Calculated results with some random noise added

Compound; Space group; System; Functional; Remark; Result
4H-SiC; P63mc; As on Si's site next to interstitial F; approximate HSE06; -; E_b for As_Si[1+] + F_i[1+] → (As_Si–F_i)[2+] (positive means attraction) -0.17 eV
bixbyite Y2O3; -; Ti_i diffusion, +2 charge state, unpaired electrons: 2; approximate r2SCAN; -; migration energy (E_m) for three-dimensional transport 2.04 eV
monoclinic HfO2; P21/c, no. 14; Cu–Si defect pair (Cu_i–Si_Hf); approximate HSE06; -; E_b for neutral defects (positive means attraction) 1.83 eV
h-BN; P63/mmc, no. 194; H–C defect pair (H_i–C_N); approximate HSE06; C_N–H_i(-2) is lower with its parts further apart; E_b for C_N[1-] + H_i[1-] → (C_N–H_i)[2-] (positive means attraction) -1.14 eV
InGaZnO4; P2/m; N on O's site next to Si on Ga's site, an ordered alloy; approximate HSE06; -; charge-state transition level (3+/2+) under the CBM 2.33 eV
TiO2; I41/amd; Na migration by the interstitial mechanism, anatase, charge +1; approximate r2SCAN; -; migration energy (E_m) for three-dimensional transport 0.6 eV
ZnTe; F-43m; Al on Zn's site next to a vacancy of Te; approximate HSE06; "the host may rearrange around Al_Zn–v_Te(-1); Al_Zn–v_Te can rearrange into a lower defect; v_Te can rearrange into a lower defect"; E_b for Al_Zn[1+] + V_Te[0] + 2 e⁻ → (Al_Zn–V_Te)[1-] (positive means attraction) 1.73 eV
wurtzite GaN; -; Si–B defect pair (Si_Ga–B_Ga); approximate HSE06; -; E_b for neutral defects (positive means attraction) -0.04 eV
β-Ga2O3; C2/m, no. 12; Zn–N defect pair (Zn_Ga–N_O); approximate HSE06; -; E_b for N_O[1-] + Zn_Ga[1-] → (N_O–Zn_Ga)[2-] (positive means attraction) -0.78 eV
B1 MgO; -; vacancy–F defect pair (V_Mg–F_O); approximate HSE06; -; E_b for F_O[1+] + V_Mg[2-] → (F_O–V_Mg)[1-] (positive means attraction) 1.06 eV
monoclinic HfZrO4; Pc, no. 7; Si–La defect pair (Si_Hf–La_Zr), ordered alloy structure; approximate HSE06; -; E_b for neutral defects (positive means attraction) 1.06 eV
sapphire (Al2O3); -; Zn–Ca defect pair (Zn_Al–Ca_Al); approximate HSE06; -; E_b for Ca_Al[1-] + Zn_Al[0] → (Ca_Al–Zn_Al)[1-] (positive means attraction) 0.69 eV